Estimated by a model fitted to DFT

{"formula": "Ge", "case": "Va_{Ge}-mediated Cl_{Ge} diffusion, +1 charge state", "xc": "ML-estimated HSE06", "migration barrier [eV]": 1.83}
{"formula": "monoclinic ZrO₂", "case": "Va_{O}-mediated As_{O} diffusion, +1 charge state", "xc": "ML-estimated r2SCAN", "migration barrier [eV]": 2.61}
{"formula": "ZnSe", "case": "Ruᵢ diffusion, +3 charge state", "xc": "estimated HSE06", "migration barrier [eV]": 1.08}
{"formula": "bulk 2H-WS₂", "case": "Moᵢ diffusion, +2 charge state", "xc": "ML-HSE06", "migration barrier [eV]": 1.31}
{"formula": "rutile SnO₂", "case": "Pdᵢ diffusion, +4 charge state", "xc": "ML-estimated r2SCAN", "migration barrier [eV]": 1.64}
{"formula": "β-Ga₂O₃", "case": "Pdᵢ diffusion, neutral", "xc": "surrogate r2SCAN", "migration barrier [eV]": 0.41}
{"formula": "ordered ferroelectric HfZrO₄", "case": "Cuᵢ diffusion, +1 charge state", "xc": "ML-r2SCAN", "migration barrier [eV]": 1.14}
{"formula": "Al", "case": "Oᵢ diffusion", "xc": "surrogate r2SCAN", "migration barrier [eV]": 0.88}